# ML estimates for known or invented materials

Crystal; Functional; Remark; Barrier height ΦBn [eV]
Pd13Te3(110) (Fd-3m)/La2Zr2O7(110) (Fd-3m) interface; ML-r2SCAN+rVV10 with HSE06 band edges; this method failed a lab check; 2.5